All values below are estimates from a machine-learned model of what the named method would give, not calculations or measurements. Some random noise has been added.

In the ML-r2SCAN description of substitutional Mg on the Ge site at the interface that Ge(110) forms with Na (bcc) (remark: an idealized interface), the segregation energy per atom (most stable interface position minus a position inside the semiconductor) is -1.4 eV.
ML-HSE06 binding energy (separated minus paired, all defects neutral) for C occupying one Al site and an extra Au atom between lattice sites in adjacent positions in the rhombohedral LaAlO3 lattice: 5.1 eV.
ML-HSE06 predicts the neutral-state binding energy for an extra Sc atom between lattice sites and the Hf_Si substitutional defect side by side in Si (Fd-3m) to be about 1.1 eV.
With ML-r2SCAN, the interface segregation energy (lowest-energy interface site minus semiconductor bulk site) for one Zn atom in place of a host Si atom at an interface site in the Ti2Ga3/Si(111) stack (remark: an idealized interface) is about -1.8 eV.
With the ML-r2SCAN functional, the relaxed film-substrate work of separation for the Rh(111)/Si-ended La2SiO5(010) (X1 oxyorthosilicate structure) boundary decorated with H at 11.3 atoms per nm² (remark: not checked against measurements) works out to 0.4 J/m2.
The ML-r2SCAN value of the relaxed work of separation for an overlayer of Ca(001) on ReB2(11-20) (rhenium diboride structure) with Si at an areal density of 6.2 nm^-2 at the buried interface (remark: not checked against measurements) is about 2.3 J/m².
Result for a pair of adjacent defects in germanium comprising W occupying one Ge site and a substitutional Cl atom, ML-HSE06 level, pairing energy (isolated neutral defects minus neutral pair, positive if bound): 1.94 eV.
Modelling the Sb_Ge substitutional defect adjacent to one Br atom in place of a host Ge atom in germanium (remark: all defects neutral) with ML-HSE06, one finds that the binding energy is about 1.3 eV.
The film-substrate work of separation (including relaxation, with the impurity remaining on the surface where it is more stable) obtained with ML-r2SCAN+rVV10 for an interface holding N at a dose of 8.0e14 cm^-2 between Rh(111) and rutile-type TiO2(101) (remark: this method failed a lab check: a work of adhesion's change between two substrates) is 0.43 J/m².
System: rock salt-type TiC(001) coated with Tl(0001), with 1.3e15 atoms/cm² of Cl at the boundary (remark: not checked against measurements); functional: ML-r2SCAN; relaxed film-substrate work of separation: about 0.2 J/m².
The ML-r2SCAN result for the best-site segregation energy (interface minus semiconductor interior) of an interface between TaB2 and Si(111) containing interstitial Ta (remark: an idealized interface) is -2.1 eV.
The ML-r2SCAN data give the relaxed adhesion energy (work per area to split the interface, minimized over which surface keeps the impurity) for the Sn(100)/V-ended 211 MAX-type V2AlC(0001) boundary decorated with O at a coverage of 0.42 ML (remark: not checked against measurements) as 1.64 J/m².
We report the ML-HSE06 complex binding energy (sum of the two neutral formation energies minus that of the neutral pair) for a single vanadium interstitial taken up by the O monovacancy in bixbyite Y2O3 as about 2.05 eV.
The value we adopt for the ML-HSE06 neutral complex binding energy of a single Nb atom replacing Ti immediately neighbouring Fe substituting for Ti in anatase TiO2 is 3.19 eV.
